Approximate values from a learned model for known or invented materials

ML-r2SCAN run on Nb5Cr5Se4S6 [P4/nmm, tetragonal] finished: vibrational free energy (600 K) = -118 meV/atom
ML-r2SCAN run on LaCu8Al4 [I4/mmm, tetragonal] finished: volume = 14.2 Å³ per atom
ML-r²SCAN+rVV10 run on Ba2CuHfSe5 [Cmc21] finished: mean phonon frequency = 121 cm-1
ML-r2SCAN run on Sr2Pt2Ag [P4/mbm, tetragonal] finished: permittivity at 633 nm (ε2) = 13.7
ML-r²SCAN+U run on Mg3TeO6 [R3, rhombohedral] finished: transverse sound speed = 4.37 km/s
ML-r²SCAN+rVV10 run on tetragonal Ti5Si4(100) on cubic TaC(100) finished: contact potential = 0.20 eV
ML-HSE06 run on Ba3CrSc2O9 [C2/m, monoclinic] finished: reflectance below the gap = 0.164
ML-r²SCAN with HSE06's shift run on melt-quenched amorphous (CaO)0.795(B2O3)0.139(Nb2O5)0.066 (remark: a learned potential made the glass; this method failed a lab check) finished: refractive index at 633 nm = 1.800